a-SiSrON (27.6 at.% Si, 13.6 at.% Sr, 38.8 at.% O and 20 at.% N) | an ML model of a learned potential | mass density ρm: 3.3 g/cm3
a-S-Ge-Si-Se (30 at.% Ge, 17 at.% Si and 17 at.% Se, balance S) | ML-r²SCAN+rVV10 (remark: a learned potential made the glass) | ΔEf: -0.3 eV/atom